About these data: all values are estimated by a machine-learned model of the named method and are neither calculated nor measured. Some random noise has been added.

The ML-HSE06 hybrid DFT number for the binding energy (positive if they attract) (between neutral defects) of interstitial Na next to interstitial Pt in h-BN (P63/mmc) is about 2.6 eV.
The table lists the ML-HSE06 hybrid DFT pair binding strength (energy by which the neutral pair lies below its separate neutral constituents) for the S_Se substitutional defect adjacent to an added C atom on top of the layer in single-layer MoSe₂ as -0.7 eV.
The short answer is that the ML-HSE06 hybrid DFT binding energy (positive if they attract) (between neutral defects) for a boron–tungsten defect pair (B_Si–W_Si) in zinc-blende GeSi (F-43m, an ordered alloy) is 0.0 eV.
The ML-HSE06 hybrid DFT data give the binding energy (positive if bound) for neutral defects for a silicon atom occupying an oxygen lattice site neighboring the fluorine interstitial in ceria (cerium(IV) oxide) (Fm3̄m) as about -0.07 eV.
Note on a film of TiN(001) on TiO2-terminated SrTiO₃(001) with F impurities at 7.9e14 cm⁻² at the interface (remark: this method failed a lab check: a work of adhesion's change between two substrates): film-substrate work of separation (including relaxation, with the impurity remaining on the surface where it is more stable) with ML-r2SCAN+rVV10 is about 1.3 J/m².
Property: dopant segregation energy (best interface site relative to the semiconductor interior, negative if the interface is preferred); system: Te on a host lattice site in the interfacial region of ScCo/Si(110) (remark: an idealized interface); ML-r2SCAN meta-GGA value: -2.22 eV.
Using ML-HSE06 hybrid DFT, we find that the Eb (positive means attraction) for neutral pair from neutral constituents for the complex formed by a substitutional niobium impurity at the molybdenum site and a substitutional beryllium impurity at the molybdenum site in 2H-MoS2 is 0.42 eV.
The predicted binding energy for neutral defects (isolated defects minus complex) for the Al-Zr pair (Al(i)–Zr(i)) in gallium antimonide-I, using ML-HSE06 hybrid DFT, is 0.80 eV.
Entry for Wᵢ-Mg_Al in θ-aluminium oxide (#12): ML-HSE06 hybrid DFT pairing energy for neutral pair from neutral constituents (positive = bound) = 5.85 eV.
ML-HSE06 hybrid DFT puts the binding energy (energy released on pairing) for neutral pair from neutral constituents for the Ru-B pair (Ru<sub>i</sub>–B<sub>Si</sub>) in 4H-SiC (P6<sub>3</sub>mc, No. 186) at 4.2 eV.
For the B_Si substitutional defect at the plane of contact between GdSi (FeB type) and Si(110) (remark: an idealized interface), the segregation energy (negative when the best interface site is more stable than a site inside the semiconductor) expected from ML-r2SCAN meta-GGA is -1.3 eV.
